ML-DFT (r2SCAN) predicts that IrGe on a 6H-SiC(000-1) substrate has a specific interface energy γi of 1.23 J/m2.
ML-DFT (r2SCAN) gives YCu5 on an In2AsP(110) substrate a specific interface energy γi of 0.07 J/m2.
ML-DFT (r2SCAN) predicts that AuGa2 on an AlGaSb2(110) substrate has a specific interface energy γi of 0.55 J/m2.
ML-DFT (r2SCAN) gives Sc5Si3 on a Si(110) substrate, with interfacial Be a specific interface energy γi of 0.62 J/m2.
ML-DFT (r2SCAN) predicts that NbRh on a 6H-SiC(000-1) substrate has a specific interface energy γi of 0.87 J/m2.
ML-DFT (r2SCAN) gives ZrVSi on an O-terminated diamond(100) substrate a specific interface energy γi of -4.72 J/m2.
ML-DFT (r2SCAN) gives V3Pt on c-BN(001) a specific interface energy γi of 3.35 J/m2.
ML-DFT (r2SCAN) predicts that LaZn4 on F-terminated diamond(110) has a specific interface energy γi of -4.30 J/m2.